At the ML-r2SCAN+rVV10 level, amorphous Zr85Pt15 oxide (remark: a learned potential made the glass) shows a Young's modulus E of 131 GPa.
At the ML-r2SCAN+rVV10 level, amorphous Sn$_{0.45}$In$_{0.37}$Ga$_{0.18}$O$_{1.725}$ (remark: a learned potential made the glass) shows a Young's modulus E of 120 GPa.
At the ML-r2SCAN+rVV10 level, amorphous Se$_{48}$Ge$_{33}$Te$_{19}$ (remark: a learned potential made the glass) shows a Young's modulus E of 18.2 GPa.
At the ML-r2SCAN+rVV10 level, amorphous In93Ge7 oxide (remark: a learned potential made the glass) shows a Young's modulus E of 107 GPa.